Surrogate-model predictions

Task: estimate the ML-HSE06 result for S on C's site next to interstitial O in diamond.
Answer: association energy for S_C(+1) + O_i(-2) → S_C–O_i(-1) 4.49 eV

Q: What does ML-HSE give for Cu in an interstitial position paired with vanadium in an interstitial position in α-GaN?
A: The binding energy (positive if they attract) (Cu_i(+1) + vanadium_i(+1) → Cu_i–vanadium_i(+2)) is 0.31 eV.